Neural-network predictions for real and hypothetical materials (not first-principles results).

Ga₃WRh₂ (space group P4/mmm, no. 123) was studied in ML-r2SCAN, where its B0 equals 205 GPa.
Within ML-r2SCAN, AgPtPO₆ (space group P-31c, no. 163) is found to have a B0 of 123 GPa.